Estimated by a model fitted to DFT

Formula; Symmetry; System; Method; Remark; Result
GaN; -; P-Y pair (PN–YGa); ML-predicted HSE; -; binding energy (positive if they attract) (P_N(+1) + Y_Ga(0) + 4 h⁺ → P_N–Y_Ga(+5)) 0.24 eV
corundum Al2O3; -; migration of the Cl_O–Va_O pair, 1- charge state; ML-predicted r²SCAN; -; migration barrier 5.32 eV
ferroelectric orthorhombic HfO2; -; La-Cr pair (La_Hf–Cr_i); ML-estimated HSE; shallow levels aren't counted; transition level above valence band (-2/-3) 5.49 eV
β-Ga2O3; -; C-W pair (CO–WGa); surrogate HSE; -; binding energy (positive if they attract) (C_O(0) + W_Ga(+1) → C_O–W_Ga(+1)) 1.15 eV
ZnO; -; C-vacancy pair (CO–VZn); ML-predicted HSE; shallow levels aren't counted; transition level above valence band (+3/+2) 1.15 eV
wurtzite AlN; P63mc; Ga on Al's site next to interstitial O; estimated HSE; -; binding energy (positive if they attract) (Fermi level at mid-gap) -0.04 eV
beta-Si3N4; -; Sn-C pair (Sn_Si–C_i); surrogate HSE; -; binding energy (positive if they attract) (between neutral defects) 0.47 eV
3C-SiC; -; Al-Li pair (Al_Si–Li_i); ML-HSE; -; binding energy (positive if they attract) (Fermi level at the valence band's top) 0.42 eV
HfZrO4; Pc; Fe on Hf's site next to Y on Zr's site, an ordered alloy; estimated HSE; shallow levels aren't counted; transition level above valence band (-3/-4) 5.45 eV
Si; -; Pd-C pair (Pd_Si–C_i); ML-HSE; -; binding energy (positive if they attract) (Pd_Si(+1) + C_i(0) → Pd_Si–C_i(+1)) 1.42 eV
monoclinic ZrO2; P21/c; Al on Zr's site next to S on O's site; surrogate HSE; -; binding energy (positive if they attract) (Fermi level at mid-gap) 1.24 eV
ZnTe; F-43m; Pd migration by the interstitial mechanism, zinc-blende, charge +1; surrogate r²SCAN; -; migration barrier 0.3 eV